A fitted model's guesses for known or invented materials (not first-principles results).

compound & space group & case & method & remark & result \\
\hline
ScFe$_3$Al$_2$ & C2/m & - & ML-r²SCAN & - & g(E$_F$) 0.509 per eV per atom \\
Fe$_2$Ag$_9$Cu & P4/mmm & - & ML-r²SCAN & - & ρ 9.9 g/cc \\
Y$_6$SnAs$_2$Ga$_3$ & C2/m & - & ML-r2SCAN+rVV10 & - & 33 component of the elastic stiffness tensor in Voigt notation 114 GPa \\
Fe8PdAu3 & P4/mmm & - & ML-r²SCAN & - & interband contribution to ε$_2$ at 2 eV 17.0 \\
PPdZnGa & P4mm & - & ML-r²SCAN & - & spectral reflectance R(λ) at 650 nm 48.4 % \\
LiTeS$_4$ & Cmmm & - & ML-r2SCAN+rVV10 & - & interband contribution to ε$_2$ at 3 eV 7.58 \\
Bi$_6$WO$_{12}$ & R$\bar{3}$ & point defect $\mathrm{Sn_{Bi}}$, in the growth limit that most favours this defect & ML-r2SCAN+rVV10 with HSE06 band edges & further charges may be stable & defect formation energy at the valence band maximum (q = +1) -0.47 eV \\
LiAg$_2$Bi$_3$S$_6$ & C2/m & - & ML-r²SCAN & - & predicted direct band gap with SOC 0.85 eV \\
InAlSn$_3$N$_4$ & R3m & - & ML-r2SCAN+rVV10 & - & net spin moment 0.000 Bohr magnetons per atom \\
Fr2NaPrF6 & I4/m & - & ML-r²SCAN & - & energy separation between the two lowest conduction bands 0.84 eV \\
RhPd2SbSi & I4mm & - & ML-r²SCAN & - & α$_s$ (opaque sample) 43.4 % \\
HgIr & R$\bar{3}$m & - & ML-r²SCAN & - & phonon contribution to the Helmholtz free energy (T = 50 K) 15.6 meV per atom \\
Hf3Mn5Rh2Au10 & P4/nmm & - & ML-r²SCAN & - & width of the hyperbolic region 0.000 eV \\
Rb6NaNbCu2Te9 & P-1 & - & ML-r²SCAN & - & hole effective mass including the polaron correction 2.57 m_0 \\
Zr3Sn2S8 & C2/m & P on S's site & ML-r2SCAN, against HSE06's band edges & - & trap depth of the deepest defect level, relative to the nearest band edge 0.334 eV \\
Rh6Au5Cu & Cmmm & - & ML-r²SCAN & - & interband contribution to ε$_2$ at 0.75 eV 82 \\